Estimates from a network trained on simulations for materials that may not exist (not calculations):

Q: What does ML-HSE06+D3 give for In8Li5Cu3Te8 (space group P222)?
A: The predicted bandgap energy is 0.31 eV.

Task: estimate the ML-HSE result for Ti3Rh2Pd2As4 (space group P2/m).
Answer: predicted bandgap energy 0.00 eV

Task: estimate the ML-HSE result for Cs2K(CO3)2 (space group C2/m).
Answer: predicted bandgap energy 0.00 eV

Q: What does ML-G0W0 with spin-orbit coupling give for ScAsPbF8 (space group P-6)?
A: The predicted bandgap energy is 7.75 eV.

Task: estimate the ML-HSEsol result for TlGd3O6 (space group R-3).
Answer: predicted bandgap energy 3.60 eV

Q: What does ML-HSEsol give for Mg26AlSbTe26 (space group F-43m)?
A: The predicted bandgap energy is 2.38 eV.

Q: What does ML-HSE give for Ra3Ca6Zr15TcO50 (space group P2_1/c)?
A: The predicted bandgap energy is 2.76 eV.

Q: What does ML-HSE give for CaLaGaGe (space group Amm2)?
A: The predicted bandgap energy is 0.00 eV.

Q: What does ML-HSE give for CaTc2O8 (space group P-3m1)?
A: The predicted bandgap energy is 4.65 eV.

Q: What does ML-GW (G0W0 from r2SCAN) give for MgTa2O6 (space group C2/c)?
A: The predicted bandgap energy is 6.02 eV.

Task: estimate the ML-HSE result for Ba2ScIn3Te6Se2 (space group I-4).
Answer: predicted bandgap energy 2.27 eV

Task: estimate the ML-HSE result for KCoVCl6 (space group C2).
Answer: predicted bandgap energy 2.94 eV

Task: estimate the ML-HSE06+D3 result for Cd2Zn2Te3S (space group C2).
Answer: predicted bandgap energy 1.85 eV

Task: estimate the ML-HSE result for W3Te2Se4 (space group P-6m2).
Answer: predicted bandgap energy 0.98 eV

Task: estimate the ML-HSE result for Mg2MoSe3 (space group P4/nmm).
Answer: predicted bandgap energy 0.31 eV

Q: What does ML-HSE give for CaLaRh3O7 (space group P21)?
A: The predicted bandgap energy is 2.16 eV.